Surrogate-model predictions

[estimated r2SCAN+rVV10] ZnRh₂O₄(110) with a NiAs(10-10) overlayer (remark: this method failed a lab check: work of separation): work of separation = 2.16 J/m²